Output of a DFT surrogate for materials that may not exist.

With ML-r2SCAN+rVV10, we obtain for the (1 0 1) facet of Ga$_{4}$GeSb$_{2}$Se in No. 121 (from the bulk band edges) an ionization potential (IP) of 4.78 eV.